Estimates, from a fitted model

Columns: ML-estimated mean atomic volume [Å³/atom]; ML-estimated coefficient of thermal expansion [10⁻⁶ K⁻¹]
La7LuO15Te is 15.7 10
InCu3Fe4O12 is 9.7 9
Mn2Bi is 20 33
ScPd8 is 15.1 12
Ba0.04Sr0.96Sc2S4 [Pnma] is 22 13
CoSbC2IO13 is 16.2 17
Li0.675Ga0.5483In0.0968Ge0.345S2 is 21 10
K2GeW3O8 is 13.3 10
YAsSe is 22 13
SrMnV2O7 is 13.4 10
Ba3Bi(VO4)3 is 16.2 10
HoSc0.5Mg0.5Sb is 25 13
PGaFe2 is 12.0 13
K3P6H6C3N8 is 14.1 26
ZrGa2S5 is 22 11
Na2ZrGe4H4O13 is 12.3 11